Output of a DFT surrogate (not first-principles results):

When orthorhombic lithium telluride Li₄Te₃ in Pnnm, no. 58 is calculated with ML-r2SCAN+rVV10, the vibrational free energy F_vib at T = 600 K is -161 meV/atom.

When orthorhombic CuSnSO₄ in Cmmm, no. 65 is calculated with ML-DFT (r2SCAN), the vibrational free energy F_vib at T = 600 K is -62 meV/atom.

We ran ML-r2SCAN+U on triclinic InCo₂As₂F₁₈ in P-1, no. 2 and found that its vibrational free energy F_vib at T = 600 K is -72 meV/atom.

We ran ML-r2SCAN+rVV10 on Ga2RuO7 in Pa-3 and found that its vibrational free energy F_vib at T = 600 K is -39 meV/atom.

When cubic perovskite TlCoF₃ is calculated with ML-r2SCAN+U, the vibrational free energy F_vib at T = 600 K is -149 meV/atom.

When orthorhombic barium beryllium chromium oxide BaBe₂Cr₆O₁₂ in Pmmn, no. 59 is calculated with ML-r2SCAN+U, the vibrational free energy F_vib at T = 600 K is -3 meV/atom.

When tetragonal Na₂InBS₄ in I-4, no. 82 is calculated with ML-DFT (r2SCAN), the vibrational free energy F_vib at T = 600 K is -118 meV/atom.

When LiLaO2 in P21/c is calculated with ML-DFT (r2SCAN), the vibrational free energy F_vib at T = 600 K is -68 meV/atom.

We ran ML-DFT (r2SCAN) on monoclinic ordered Hf₀.₅Zr₀.₅Ge in C2, no. 5 and found that its vibrational free energy F_vib at T = 600 K is -156 meV/atom.

When trigonal ZnGa₂Ge₂Te₂S in P-3m1, no. 164 is calculated with ML-r2SCAN+rVV10, the vibrational free energy F_vib at T = 600 K is -175 meV/atom.

When monoclinic strontium metavanadate (SrV₂O₆) in C2/m, no. 12 is calculated with ML-DFT (r2SCAN), the vibrational free energy F_vib at T = 600 K is -49 meV/atom.

When trigonal rubidium potassium thallium telluride RbKTl₂Te₂ in P-3m1, no. 164 is calculated with ML-r2SCAN+rVV10, the vibrational free energy F_vib at T = 600 K is -296 meV/atom.

When monoclinic calcium iron germanide CaFe₂Ge₂ in C2/m, no. 12 is calculated with ML-DFT (r2SCAN), the vibrational free energy F_vib at T = 600 K is -141 meV/atom.

We ran ML-DFT (r2SCAN) on orthorhombic Ca₄N₂Se in Cmcm, no. 63 and found that its vibrational free energy F_vib at T = 600 K is -109 meV/atom.

When monoclinic lithium yttrium sulfide LiY₅S₈ in Cm, no. 8 is calculated with ML-DFT (r2SCAN), the vibrational free energy F_vib at T = 600 K is -130 meV/atom.

We ran ML-DFT (r2SCAN) on orthorhombic LaSGe₂ in Cmcm, no. 63 and found that its vibrational free energy F_vib at T = 600 K is -175 meV/atom.

We ran ML-r2SCAN+rVV10 on orthorhombic magnesium beryllium selenide MgBeSe₂ in Pmn2₁, no. 31 and found that its vibrational free energy F_vib at T = 600 K is -107 meV/atom.

When tetragonal magnesium thioaluminate (MgAl₂S₄) in I-4, no. 82 is calculated with ML-r2SCAN+rVV10, the vibrational free energy F_vib at T = 600 K is -83 meV/atom.

When monoclinic tantalum vanadium oxide TaVO₅ in C2/c, no. 15 is calculated with ML-r2SCAN+U, the vibrational free energy F_vib at T = 600 K is -44 meV/atom.

We ran ML-DFT (r2SCAN) on Cs6CaO4 in P-1 and found that its vibrational free energy F_vib at T = 600 K is -213 meV/atom.

We ran ML-DFT (r2SCAN) on tetragonal CeNF in P4/nmm, no. 129 and found that its vibrational free energy F_vib at T = 600 K is -85 meV/atom.

We ran ML-r2SCAN+rVV10 on AgIr4S8 in C2/m and found that its vibrational free energy F_vib at T = 600 K is -99 meV/atom.

We ran ML-DFT (r2SCAN) on monoclinic NaGdP₂O₇ in P2₁, no. 4 and found that its vibrational free energy F_vib at T = 600 K is -21 meV/atom.

We ran ML-DFT (r2SCAN) on monoclinic yttrium disulfide (YS₂) in C2/m, no. 12 and found that its vibrational free energy F_vib at T = 600 K is -121 meV/atom.

When TaTe2 in R-3m is calculated with ML-r2SCAN+rVV10, the vibrational free energy F_vib at T = 600 K is -207 meV/atom.

We ran ML-r2SCAN+rVV10 on monoclinic barium tin arsenide Ba₅SnAs₆ in C2/m, no. 12 and found that its vibrational free energy F_vib at T = 600 K is -228 meV/atom.

When rhombohedral CaMnTi₈(PO₄)₁₂ in R-3, no. 148 is calculated with ML-r2SCAN+U, the vibrational free energy F_vib at T = 600 K is -1 meV/atom.

We ran ML-r2SCAN+U on orthorhombic strontium calcium manganese oxide Sr₂CaMn₉O₁₂ in Pnma, no. 62 and found that its vibrational free energy F_vib at T = 600 K is -84 meV/atom.

When Fe21Ge2B6 in Imm2 is calculated with ML-DFT (r2SCAN), the vibrational free energy F_vib at T = 600 K is -80 meV/atom.

We ran ML-r2SCAN+U on rhombohedral Ba₁₀Ta₆Fe₁₂S₈O₂₉ in R3m, no. 160 and found that its vibrational free energy F_vib at T = 600 K is -96 meV/atom.

When rhombohedral cesium sodium copper phosphide CsNa₂Cu₃P₂ in R-3m, no. 166 is calculated with ML-r2SCAN+rVV10, the vibrational free energy F_vib at T = 600 K is -176 meV/atom.

We ran ML-DFT (r2SCAN) on rhombohedral Sc₂GeS in R-3m, no. 166 and found that its vibrational free energy F_vib at T = 600 K is -121 meV/atom.